Estimates for ideal, clean interfaces

compound, functional, remark, result
NaCl-type LiI (111) grown on cubic Cs₂SnCl₆ (111), ML-estimated r2SCAN+rVV10, -, ideal work of separation (W_sep) 0.31 J/m²
Ir (111)–C54-structured TiSi₂ (010) interface, ML-estimated r2SCAN+rVV10, "this method has passed no lab check, and failed one on pairs that react", separation work 4.53 J/m²
C2/m NbAs2(20-1) on Cmcm AgCuS(100), ML-estimated r2SCAN+rVV10, this method failed a lab check: work of separation, ideal work of separation (W_sep) 0.96 J/m²
monoclinic HfTe₃ (001) grown on cubic LaPd₃ (100), ML-estimated r2SCAN+rVV10, -, ideal work of separation (W_sep) 1.61 J/m²
pyrite-type PdAs₂ (110) grown on monoclinic Ta₆S (100), ML-estimated r2SCAN+rVV10, -, ideal work of separation (W_sep) 2.84 J/m²
tetragonal YPO₄ (100) grown on tetragonal LuVO₄ (100), ML-estimated r2SCAN+rVV10, -, ideal work of separation (W_sep) 1.88 J/m²
La(111) on Sc2Si2O7(110) (thortveitite structure), ML-estimated r2SCAN+rVV10, this method failed a lab check: a work of adhesion's change between two substrates, separation work 1.25 J/m²
trigonal TiSe₂ (0001) grown on cubic RuAl (110), ML-estimated r2SCAN+rVV10, -, ideal work of separation (W_sep) 1.59 J/m²
tetragonal Ca₄Sb₂O (001) grown on tetragonal Sr₃SiO₅ (101), ML-estimated r2SCAN+rVV10, -, ideal work of separation (W_sep) 1 J/m²
face-centered cubic Al (100) grown on cubic ScAuSn (100), ML-estimated r2SCAN+rVV10, this method failed a lab check: work of separation, ideal work of separation (W_sep) 2.12 J/m²
cubic NbO (100) grown on bcc Cr (110), ML-estimated r2SCAN+rVV10, -, ideal work of separation (W_sep) 3.55 J/m²
rhombohedral Ni₃S₂ (10-11) grown on tetragonal ThOTe (001), ML-estimated r2SCAN+rVV10, this method failed a lab check: work of separation, ideal work of separation (W_sep) 0.88 J/m²
P213 CoSi(100) on Fm-3m NdTe(100), ML-estimated r2SCAN+rVV10, -, ideal work of separation (W_sep) 2.2 J/m²
Immm RbO(011) on Pnnm FeP2(001), ML-estimated r2SCAN+rVV10, -, ideal work of separation (W_sep) 0.46 J/m²
body-centered cubic V (110) grown on tetragonal Ba₂PbO₄ (001), ML-estimated r2SCAN+rVV10, this method failed a lab check: work of separation, ideal work of separation (W_sep) 3.22 J/m²
hexagonal Ho (10-10) grown on orthorhombic Hf₃AlN (021), ML-estimated r2SCAN+rVV10, -, ideal work of separation (W_sep) 3.27 J/m²
hexagonal K₃Sb (0001) grown on cuprite Cu₂O (111), ML-estimated r2SCAN+rVV10, -, ideal work of separation (W_sep) 1.19 J/m²
P4/mmm TiAl(001) on C2/m Al2O3(100), ML-estimated r2SCAN+rVV10, this method failed a lab check: work of separation, ideal work of separation (W_sep) 2.2 J/m²
monoclinic NbAs₂ (20-1) grown on tetragonal YB₄ (001), ML-estimated r2SCAN+rVV10, -, ideal work of separation (W_sep) 2.42 J/m²
γ-Ni (100) grown on hexagonal Ti₂AlC (0001), ML-estimated r2SCAN+rVV10, -, ideal work of separation (W_sep) 5.28 J/m²
Pm-3m HoRh(111) on R-3c Al2O3(0001), ML-estimated r2SCAN+rVV10, this method failed a lab check: work of separation, ideal work of separation (W_sep) 3.09 J/m²
orthorhombic BaMgF₄ (010) grown on cubic ErAuSn (110), ML-estimated r2SCAN+rVV10, -, ideal work of separation (W_sep) 0.83 J/m²
tetragonal TiAl₃ (101) grown on cubic TmMg (100), ML-estimated r2SCAN+rVV10, -, ideal work of separation (W_sep) 2.86 J/m²
R-3c Ga2O3(0001) on Pnma BaH2(100), ML-estimated r2SCAN+rVV10, -, ideal work of separation (W_sep) 1.66 J/m²